Estimates, from a fitted model

For each compound: ML-estimated Young's modulus [GPa]; ML-estimated formation enthalpy per atom [eV per atom]; ML-estimated bulk modulus K [GPa]
Rb2Zn5P4 (No. 63): 72 -0.47 44
WIr7: 561 -0.18 360
NiPt2: 228 -0.07 250
Zr0.4Ti5.6AlSiC4: 315 -0.89 160
C7N3Ta4Ti6: 487 -1.16 280
Ba8Mg31.18Ni4Ge10.82: 68 -0.35 45
AlCoNi (No. 225): 195 -0.42 170
Ti0.6Hf0.4ZrCN: 432 -1.52 240
Zr2Ge: 214 -0.84 130
Fe3Sn4: 134 -0.02 100
Mn0.9Fe0.1CoSi: 225 -0.43 160
Zn0.1Ni0.9CO3: 165 -1.49 130
Zr0.9Er0.1Ir0.91: 173 -0.86 200
ZnSi3: 136 0.00 80
ScHfGe (No. 129): 146 -0.81 100
Ti3Si0.6Ge0.4C2: 321 -0.90 170